NbCrO4 (P-3m1), vacant oxygen site, at the allowed chemical potentials that minimize its formation energy; ML-r2SCAN+rVV10 with HSE06 band edges (remark: further charges may be stable); formation energy with Fermi level in mid gap: 1.53 eV
NbBiO4 (Fd-3m), interstitial O, in the growth that favours it most; ML-r2SCAN with HSE06 band edges (remark: further charges may be stable); formation energy with Fermi level in mid gap: 1.25 eV
Ag2ZnGeSe4 (I-4), Ag vacancy, in the growth that favours it most; ML-r2SCAN+rVV10 with HSE06 band edges (remark: further charges may be stable); formation energy with Fermi level in mid gap: 0.17 eV
NaYP2S6 (P-1), vacant sodium site, at the allowed chemical potentials that minimize its formation energy; ML-r2SCAN with HSE06 band edges (remark: further charges may be stable); formation energy with Fermi level in mid gap: -0.13 eV
kesterite Cu2BeSnSe4, vanadium substituting for tin, at the allowed chemical potentials that minimize its formation energy; ML-r2SCAN with HSE06 band edges (remark: further charges may be stable); formation energy with Fermi level in mid gap: 1.01 eV
Hf3GeO8 (I-42m), aluminum substituting for germanium, at the allowed chemical potentials that minimize its formation energy; ML-r2SCAN with HSE06 band edges (remark: further charges may be stable); formation energy with Fermi level in mid gap: -0.47 eV
Ba8Mg3NiMo4O24 (P-1), promethium substituting for nickel, at the allowed chemical potentials that minimize its formation energy; ML-r2SCAN with HSE06 band edges (remark: further charges may be stable); formation energy with Fermi level in mid gap: 0.33 eV
bismuth antimonate (C2/c), fluorine substituting for oxygen, at the allowed chemical potentials that minimize its formation energy; ML-r2SCAN with HSE06 band edges (remark: further charges may be stable); formation energy with Fermi level in mid gap: -0.20 eV
Ba7Zr(BO3)6 (R-3), interstitial H, in the growth that favours it most; ML-r2SCAN with HSE06 band edges (remark: further charges may be stable); formation energy with Fermi level in mid gap: 1.27 eV
Sr2TiO3F2 (P4/nmm), Ba on Sr's site, in the growth that favours it most; ML-r2SCAN with HSE06 band edges (remark: further charges may be stable); formation energy with Fermi level in mid gap: 0.26 eV
Ca3PtZrSe3S3 (Cc), potassium substituting for calcium; an ML model of the study of a defect (r2SCAN, against HSE06's band edges, with one trapped carrier's self-interaction removed) (remark: further charges may be stable); defect's formation energy in mid-gap, under the growth that favours it: 0.43 eV
Bi3ScO6 (R-3), nitrogen substituting for oxygen, at the allowed chemical potentials that minimize its formation energy; ML-r2SCAN with HSE06 band edges (remark: further charges may be stable); formation energy with Fermi level in mid gap: 2.60 eV